| Formula | Symmetry | Case | Method | Remark | Result |
|---|---|---|---|---|---|
| Ca2BiAs | #115 | - | ML-r2SCAN+rVV10 | - | bulk modulus B0 42.7 GPa |
| RbNdSe2(0001) [R-3m] on top of PbSb2O6(11-20) [P-31m] | - | - | ML-r2SCAN+rVV10 with HSE06 band edges | 4f levels left out | ΔEv (RbNdSe2 relative to PbSb2O6) 2.75 eV |
| Ag2Cs3 | P4/m | - | ML-r2SCAN+rVV10, from the Fermi surface | - | ⟨ωp⟩ 2.10 eV |
| amorphous As17Se74Si9 | - | - | ML-r2SCAN+rVV10 | a learned potential made the glass | elastic modulus (E) 12.7 GPa |
| a-Ge-Se-S-Sr (27 at.% Se, 18 at.% S and 8 at.% Sr, balance Ge) | - | - | ML-r2SCAN with HSE06's shift | a learned potential made the glass; this method failed a lab check | estimated Tauc bandgap Eg 0.93 eV |
| Nb(110)/YPO4(100) (zircon type) | - | - | ML-r2SCAN+rVV10 with HSE06 band edges | - | Ec − EF at the interface 3.07 eV |
| CaVHSiO4 | #15 | - | ML-r2SCAN+U | - | bulk modulus B0 131 GPa |
| CoCu2Si2Te6 | #2 | - | ML-r2SCAN+rVV10 | - | effective mass of a hole (m*h) 0.67 m₀ |
| YTmO3 | R3m | (01-12) surface | ML-r2SCAN+rVV10 | 4f levels left out | ionization potential 5.01 eV |
| amorphous Mg41K33Si20Sr6 oxide | - | - | ML-r2SCAN with HSE06's shift | a learned potential made the glass; this method failed a lab check | estimated Tauc bandgap Eg 4.56 eV |
| YCo9Al2 | #127 | - | ML-HSE | - | estimated energy gap 0.00 eV |
| Cs2PbUS4 | #10 | - | ML-r²SCAN | - | effective mass of a hole (m*h) 2.59 m₀ |
| Ca4MgBi3O12 | #229 | - | ML-HSE | - | estimated energy gap 0.00 eV |
| BaCO3(101) [Pnma] on top of Ca3PN(110) [Pm-3m] | - | - | ML-r2SCAN+rVV10 with HSE06 band edges | - | ΔEv (BaCO3 relative to Ca3PN) -4.67 eV |
| AlSr–a-SiO2 interface | - | - | ML-r²SCAN | a learned potential made the glass | W_sep (unrelaxed) 2.20 J/m2 |
| SrLaC4(001) | #74 | - | ML-r²SCAN | - | vacuum work function 2.41 eV |
| LaCu2 on β-Ga2O3(001) | - | - | ML-r2SCAN with HSE06 band edges | this method failed a lab check | Ec − EF at the interface -0.05 eV |
| Cu3Au(111)/MoS2 monolayer junction | - | - | ML-r2SCAN+rVV10 | - | Wad (unrelaxed) 0.84 J/m2 |
| junction between Ba0.5Pb0.5Ti0.75Ge0.25O3 and AgTaO3 (substrate: BaZr0.25Ge0.75O3(001)) | - | - | an ML model of a dielectric-dependent hybrid+SOC | this method failed a lab check | ΔEv (Ba0.5Pb0.5Ti0.75Ge0.25O3 relative to AgTaO3) 0.20 eV |
| BaIn2O4(100) | #227 | from the bulk band edges | ML-HSE | - | ionization potential 5.68 eV |
| Y7PCa5 | #143 | - | ML-r²SCAN | - | formation enthalpy -0.22 eV atom⁻¹ |
| Lu5Si3S | P63/mcm | (10-12) surface | ML-r²SCAN | - | vacuum work function 3.35 eV |
| Pd4AgAu3(103) | #139 | - | ML-r²SCAN | - | vacuum work function 4.97 eV |
| a-Dy0.9Tm0.1O1.5/GaN heterojunction | - | - | ML-r2SCAN with hybrid band edges | a learned potential made the glass; this method failed a lab check; 4f levels left out | conduction-edge offset (Dy0.9Tm0.1O1.5 relative to GaN) 1.24 eV |